Values estimated by a neural network for real and hypothetical materials (not calculations):

With ML-r²SCAN+rVV10, we obtain for silicon(110) deposited on Pm3Ge(110) [P4_2/n] (remark: this method failed a lab check) a work of separation of 2.85 J/m².